Estimated by a model fitted to DFT

P6/mmm ThIr5(10-10) on P63/mmc Pt2Si3(0001) was studied in ML-estimated r2SCAN+rVV10, where its work of separation equals 4.07 J/m².